Formula & Symmetry & Case & Method & Remark & Transition level above valence band (+1/0) [eV] \\
\hline
trigonal Bi2 Ca1 Mg2 & P$\bar{3}$m1 & zirconium-for-bismuth substitution (ZrBi) & ML-r²SCAN+rVV10 with HSE06 band edges & further charges may be stable & 0.08 \\